Task: estimate the ML-r2SCAN+rVV10 with HSE06 band edges result for the TiN(001)–orthorhombic perovskite-structured LaGaO3(120) interface.
Answer: electron barrier 1.42 eV

Task: estimate the ML-r2SCAN+rVV10 with HSE06 band edges result for the Ag(111)–rock salt-structured NaF(001) interface.
Answer: electron barrier 4.25 eV